| Compound | Space group | Theory | Result |
|---|---|---|---|
| TaNb2Au | Cmmm, #65 | ML-r2SCAN | resistivity × MFP, worst axis 13.2 ×10⁻¹⁶ Ω m² |
| Ca7CdC16O32 | Cm, #8 | ML-r²SCANh | crystal density 2.61 g/cm³ |